Cu9Ga3AlTi6Ba (R3m, No. 160) by ML-r2SCAN -> resistivity times mean free path 35.0 ×10⁻¹⁶ Ω m²
Ti3PdPt intermetallic (C2/m, No. 12) by ML-r2SCAN -> resistivity times mean free path 16.2 ×10⁻¹⁶ Ω m²
Er2Au (Pnma) by ML-r2SCAN -> resistivity times mean free path 24.3 ×10⁻¹⁶ Ω m²
silver rhodium tin phosphide Ag3Rh9Sn3P2 (P-62m, No. 189) by ML-r2SCAN -> resistivity times mean free path 21.0 ×10⁻¹⁶ Ω m²
Ba8Ni6SnPd intermetallic (Im-3m, No. 229) by ML-r2SCAN -> resistivity times mean free path 35.9 ×10⁻¹⁶ Ω m²
Ca4Pd7Mg6 intermetallic (Im-3m, No. 229) by ML-r2SCAN -> resistivity times mean free path 18.3 ×10⁻¹⁶ Ω m²
Pt14PTe13 (Cmmm, No. 65) by ML-r2SCAN -> resistivity times mean free path 31.5 ×10⁻¹⁶ Ω m²
Ir2RhFe2V2B4 (Fmmm, No. 69) by ML-r2SCAN -> resistivity times mean free path 17.3 ×10⁻¹⁶ Ω m²
palladium gallium antimonide PdGaSb (F-43m, No. 216) by ML-r2SCAN -> resistivity times mean free path 12.7 ×10⁻¹⁶ Ω m²
aluminum tantalum nitride AlTaN2 (P3m1, No. 156) by ML-r2SCAN -> resistivity times mean free path 62.8 ×10⁻¹⁶ Ω m²
CaMg2Al30Ni6 intermetallic (P-1, No. 2) by ML-r2SCAN -> resistivity times mean free path 18.2 ×10⁻¹⁶ Ω m²
Nd5TaBi2 intermetallic (P-4m2, No. 115) by ML-r2SCAN -> resistivity times mean free path 29.8 ×10⁻¹⁶ Ω m²
WNi4Ru intermetallic (Cmmm, No. 65) by ML-r2SCAN -> resistivity times mean free path 9.2 ×10⁻¹⁶ Ω m²
Hf2NiIr9 (P4/mmm) by ML-r2SCAN -> resistivity times mean free path 9.5 ×10⁻¹⁶ Ω m²
scandium silicide Sc4Si3 (I-43d, No. 220) by ML-r2SCAN -> resistivity times mean free path 163 ×10⁻¹⁶ Ω m²
Au5Sn3Nb2La5Ca5 (P4/mmm, No. 123) by ML-r2SCAN -> resistivity times mean free path 34.1 ×10⁻¹⁶ Ω m²